Machine-learning estimates, not calculations

Formula	Space group	Case	Functional	Remark	Result
HfO2	Pca21	Te migration by the vacancy mechanism, polar orthorhombic, on O's site, paired with a vacancy of O, charge +2	ML-estimated r²SCAN	-	migration barrier 2.3 eV
ordered Hf0.5Zr0.5O2	#7	complex of nitrogen incorporated on the oxygen sublattice and titanium incorporated on the zirconium sublattice (N_O–Ti_Zr), chemically ordered alloy	ML-estimated HSE	shallow levels aren't counted	(−2/−3) defect level above the top of the valence band 5.48 eV
α-quartz silicon dioxide	#154	complex of a silicon monovacancy and carbon in an interstitial position (V_Si–C_i)	ML-predicted HSE	shallow levels aren't counted	(+1/0) defect level above the top of the valence band 3.17 eV
diamond cubic silicon	-	complex of carbon in an interstitial position and cobalt in an interstitial position (C_i–Co_i)	estimated HSE	shallow levels aren't counted	(0/−1) defect level below the bottom of the conduction band 0.27 eV
zincblende cadmium telluride	#216	complex of beryllium incorporated on the cadmium sublattice and chlorine incorporated on the tellurium sublattice (Be_Cd–Cl_Te)	ML-estimated HSE	-	pairing energy for Be_Cd^0 + Cl_Te^+1 -> (Be_Cd-Cl_Te)^+1 (energy cost of separating the pair) -0.03 eV
zincblende Si0.5Ge0.5	-	complex of aluminum incorporated on the silicon sublattice and phosphorus incorporated on the germanium sublattice (Al_Si–P_Ge), chemically ordered alloy	ML-estimated HSE	-	pairing energy for neutral pair from neutral constituents (energy cost of separating the pair) 1.83 eV
4H-SiC	P63mc	In on Si's site next to N on C's site	estimated HSE	-	pairing energy for In_Si^-1 + N_C^+1 -> (In_Si-N_C)^0 (energy cost of separating the pair) 1.14 eV
NiSi2	Fm-3m	Co migration by the vacancy mechanism, fluorite-type, on Si's site, paired with a vacancy of Si	ML-estimated r²SCAN	-	migration barrier 1.79 eV
hexagonal boron nitride	-	complex of tin incorporated on the boron sublattice and oxygen in an interstitial position (Sn_B–O_i)	estimated HSE	-	pairing energy for Fermi level at the valence band maximum (energy cost of separating the pair) 0.26 eV
zinc-blende GaAs	F-43m	Se on As's site next to a vacancy of As	ML-predicted HSE	-	pairing energy for neutral pair from neutral constituents (energy cost of separating the pair) 1.3 eV
wurtzite AlN	P63mc	interstitial Cr next to interstitial Li	ML-HSE	-	pairing energy for Fermi level in the middle of the gap (energy cost of separating the pair) -0.28 eV
α-aluminum oxide	#167	complex of phosphorus incorporated on the aluminum sublattice and cobalt in an interstitial position (P_Al–Co_i)	ML-predicted HSE	shallow levels aren't counted	(+1/−1) defect level above the top of the valence band 5.43 eV
rutile stannic oxide	#136	complex of germanium incorporated on the tin sublattice and sodium incorporated on the tin sublattice (Ge_Sn–Na_Sn)	estimated HSE	-	pairing energy for Fermi level at the valence band maximum (energy cost of separating the pair) 0.52 eV
rutile titania	-	interstitial nickel (Ni_i) diffusion, q=+1	ML-r²SCAN	-	migration barrier 0.46 eV
β-Si3N4	P63/m	P on Si's site next to Te on N's site	surrogate HSE	-	pairing energy for Fermi level at the conduction band minimum (energy cost of separating the pair) 1.76 eV
gallium antimonide-I	-	complex of lanthanum incorporated on the gallium sublattice and zinc incorporated on the gallium sublattice (La_Ga–Zn_Ga)	ML-predicted HSE	shallow levels aren't counted	(0/−1) defect level above the top of the valence band 0.07 eV
diamond-cubic germanium	-	complex of phosphorus on a lattice site and selenium on a lattice site (P_Ge–Se_Ge)	ML-HSE	-	pairing energy for neutral pair from neutral constituents (energy cost of separating the pair) 0.47 eV
cubic yttria	-	complex of zinc incorporated on the yttrium sublattice and hydrogen in an interstitial position (Zn_Y–H_i)	ML-HSE	shallow levels aren't counted	(0/−2) defect level below the bottom of the conduction band 1.7 eV
wurtzite gallium(III) nitride	-	complex of aluminum incorporated on the gallium sublattice and yttrium incorporated on the gallium sublattice (Al_Ga–Y_Ga)	ML-HSE	-	pairing energy for Al_Ga^0 + Y_Ga^0 -> (Al_Ga-Y_Ga)^0 (energy cost of separating the pair) 0.03 eV
β-gallium(III) oxide	#12	complex of hafnium incorporated on the gallium sublattice and chlorine in an interstitial position (Hf_Ga–Cl_i)	ML-estimated HSE	-	pairing energy for Hf_Ga^+1 + Cl_i^0 -> (Hf_Ga-Cl_i)^+1 (energy cost of separating the pair) 0.25 eV
rutile germania	-	interstitial cobalt (Co_i) diffusion, q=+3	ML-estimated r²SCAN	-	migration barrier 2.13 eV
rocksalt magnesia	-	niobium–vacancy pair moving on the magnesium sublattice, q=+1	estimated HSE	-	migration barrier 3.51 eV
2H-tungsten diselenide	-	complex of sulfur incorporated on the selenium sublattice and manganese in an interstitial position (S_Se–Mn_i)	ML-HSE	shallow levels aren't counted	(+3/+2) defect level above the top of the valence band 0.16 eV
monoclinic zirconium dioxide	-	interstitial sulfur (S_i) diffusion, q=0	surrogate HSE	-	migration barrier 1.68 eV